Rough figures, taken from calculations and perturbed at random

A nearest-neighbor pair of a Ga_i interstitial and Mn in place of one Ga atom in wurtzite GaN was studied in approximate HSE06 (remark: Mn_Ga–Ga_i(+2) has rearranged away from the named sites; Mn_Ga–Ga_i(+1) has rearranged away from the named sites), where its depth of the +2/+1 level below the CBM equals 0.54 eV.